CPO2AsF2 [I-4, no. 82] / ML-r2SCAN+rVV10 / hole effective mass mh* in the (001) plane 3.3 m_e
HfCrTiO6 [P-31c, no. 163] / ML-r2SCAN+U / hole effective mass mh* in the (001) plane 3.8 m_e
K2AgAuBr6 [I4/mmm, no. 139] / ML-r2SCAN+rVV10 / hole effective mass mh* in the (001) plane 0.253 m_e
Na4CdU3N8 [R-3m, no. 166] / ML-r2SCAN meta-GGA / hole effective mass mh* in the (001) plane 1.27 m_e
K2Pb3(SiO3)3F2 [P6_3/mmc, no. 194] / ML-r2SCAN+rVV10 / hole effective mass mh* in the (001) plane 1.89 m_e
MgCa2Te3 [R-3m, no. 166] / ML-r2SCAN+rVV10 / hole effective mass mh* in the (001) plane 0.88 m_e
RbCsF3 [R-3, no. 148] / ML-r2SCAN+rVV10 / hole effective mass mh* in the (001) plane 15.8 m_e
BiTiNbO6 [P-31c, no. 163] / ML-r2SCAN meta-GGA / hole effective mass mh* in the (001) plane 0.54 m_e
ordered Ba1.5Sr2.5Ce2IrO11 [P-3m1, no. 164] / ML-r2SCAN meta-GGA / hole effective mass mh* in the (001) plane 4.0 m_e
Be2CdHg3Te6 [P31] / ML-r2SCAN+rVV10 / hole effective mass mh* in the (001) plane 0.53 m_e
KPaOS2 [P4/mmm, no. 123] / ML-r2SCAN meta-GGA / hole effective mass mh* in the (001) plane 0.47 m_e
Al3AsO3 [P6_3cm, no. 185] / ML-r2SCAN meta-GGA / hole effective mass mh* in the (001) plane 1.15 m_e
PbGdAsS6 [P4_2nm, no. 102] / ML-r2SCAN meta-GGA / hole effective mass mh* in the (001) plane 1.07 m_e
Tl3IrO6 [R-3, no. 148] / ML-r2SCAN meta-GGA / hole effective mass mh* in the (001) plane 2.48 m_e
Na2RbBiBr6 [R3, no. 146] / ML-r2SCAN+rVV10 / hole effective mass mh* in the (001) plane 9.2 m_e
KNbO(PO4)Cl [P4/nmm, no. 129] / ML-r2SCAN+U / hole effective mass mh* in the (001) plane 4.7 m_e
Sr5ZrSi4O15 [P4/mmm] / ML-r2SCAN meta-GGA / hole effective mass mh* in the (001) plane 2.16 m_e
Ca2Sr4N3I3 [P-3m1, no. 164] / ML-r2SCAN+rVV10 / hole effective mass mh* in the (001) plane 7.7 m_e
GeTa3(VO4)6 [R3] / ML-r2SCAN meta-GGA / hole effective mass mh* in the (001) plane 11.4 m_e
Rb3PbHg2F9 [P-3m1] / ML-r2SCAN meta-GGA / hole effective mass mh* in the (001) plane 0.73 m_e
Ag2Zr3OF12 [P4mm, no. 99] / ML-r2SCAN meta-GGA / hole effective mass mh* in the (001) plane 13.7 m_e
Rb6TeO6 [R-3, no. 148] / ML-r2SCAN meta-GGA / hole effective mass mh* in the (001) plane 11.5 m_e
Fr2TlF5 [P4/mmm, no. 123] / ML-r2SCAN meta-GGA / hole effective mass mh* in the (001) plane 3.4 m_e
Tl2CuCdH6 [I4/m, no. 87] / ML-r2SCAN+rVV10 / hole effective mass mh* in the (001) plane 0.76 m_e
Mg(BH4)2 [P4_2/m, no. 84] / ML-r2SCAN meta-GGA / hole effective mass mh* in the (001) plane 2.45 m_e
BaMg2Hf2O7 [I4/mmm, no. 139] / ML-r2SCAN meta-GGA / hole effective mass mh* in the (001) plane 1.72 m_e
Cs2InF5 [P4/mmm, no. 123] / ML-r2SCAN meta-GGA / hole effective mass mh* in the (001) plane 4.5 m_e
Y6ZnSi2S14 [P3] / ML-r2SCAN meta-GGA / hole effective mass mh* in the (001) plane 2.28 m_e
PdMnPuO6 [P4_2nm, no. 102] / ML-r2SCAN+U / hole effective mass mh* in the (001) plane 3.4 m_e
NH4CCl3 [P63] / ML-r2SCAN+U+rVV10 / hole effective mass mh* in the (001) plane 8.5 m_e
O [P6_3/mmc, no. 194] / ML-r2SCAN meta-GGA / hole effective mass mh* in the (001) plane 4.7 m_e
LaLiMnF6 [P-42m, no. 111] / ML-r2SCAN+U / hole effective mass mh* in the (001) plane 21.5 m_e